Approximate values from a learned model for possibly hypothetical materials (not first-principles results)

ML-r²SCAN run on rhombohedral sodium gallate [No. 166] finished: magnetization M = 0.00 μ_B/atom
ML-r²SCAN run on SiPd3S4 [Pm-3n] finished: Pugh's ratio B/G = 4.1
ML-r²SCAN run on orthorhombic KV₃O₆ [No. 63] finished: energy gain of the FM state over the most stable alternative spin configuration = -3 meV per magnetic atom
ML-r²SCAN run on tetragonal Ru₂MgSn₂ [No. 127] finished: ρ × λ (best axis) = 16 ×10⁻¹⁶ Ω m²
ML-HSE06 with spin–orbit coupling run on interface of In₀.₅Ga₀.₅As₀.₉₃₇₅Sb₀.₀₆₂₅ with Al₀.₅₆₂₅Ga₀.₄₃₇₅As₀.₅₆₂₅P₀.₄₃₇₅, strained to GaAs₀.₉₃₇₅Sb₀.₀₆₂₅ (001) finished: predicted energy gap of In₀.₅Ga₀.₅As₀.₉₃₇₅Sb₀.₀₆₂₅ = 0.6 eV
ML-r²SCAN run on cubic NiSiTe₃ [No. 221] finished: absorptive part of the interband relative permittivity at 0.75 eV = 24
ML-r2SCAN+U+rVV10 shifted to the HSE06 gap run on orthorhombic Fr₂KTiBr₆ [No. 21] finished: optical constant n at 589 nm = 1.8
ML-r²SCAN run on orthorhombic Sc₃PtAg₂ [No. 65] finished: total solar absorptance of an opaque surface = 41 %
ML-r²SCAN run on tetragonal La₂ZnGa₃Au₄ [No. 115] finished: average sound speed v_avg = 1.9 km/s
ML-r²SCAN run on monoclinic Cu₅InSi₂Se₈ [No. 8], at 300 K finished: frequency at which the normalised accumulated lattice thermal conductivity reaches 50% = 26 cm-1
ML-r²SCAN run on orthorhombic Fe₅CoB₃ [No. 42] finished: elastic constant C33 = 408 GPa
ML-r²SCAN run on cubic ZrSbCuZn [No. 216] finished: LSPR quality factor −ε′/ε″ (λ = 633 nm) = 0.0